Output of a DFT surrogate for known or invented materials

ML-DFT-r2SCAN run on Mg3Zr3Mn4Au2 (Immm) finished: K_0 = 83 GPa
ML-DFT-r2SCAN run on MgGe6Ru2Pb2Se13 (Pc, no. 7) finished: K_0 = 47 GPa
ML-DFT-r2SCAN run on SrAu2S4O16 (C2/c, no. 15) finished: K_0 = 27 GPa
ML-DFT-r2SCAN run on Co12In6VHf6Y (Pm, no. 6) finished: K_0 = 127 GPa
ML-r²SCAN+U run on Y2ZnS2O14Te2 (P-1, no. 2) finished: K_0 = 49 GPa
ML-DFT-r2SCAN run on Ca4Zn2CoAg9Sn (P4/mmm) finished: K_0 = 64 GPa
ML-DFT-PBEsol run on Ta2Si3As (Cmcm, no. 63) finished: K_0 = 177 GPa
ML-DFT-r2SCAN run on AuInSr4 (P4/mcc, no. 124) finished: K_0 = 24 GPa
ML-DFT-r2SCAN run on Al3Cu4MgCa2 (P-4m2, no. 115) finished: K_0 = 68 GPa
ML-DFT-r2SCAN run on OsScPb2O6 (Ima2, no. 46) finished: K_0 = 134 GPa
ML-DFT-r2SCAN run on Hf2Nb3La2 (I4/mmm) finished: K_0 = 70 GPa
ML-DFT-PBEsol run on GaZn4CuO6 (P63/mmc, no. 194) finished: K_0 = 157 GPa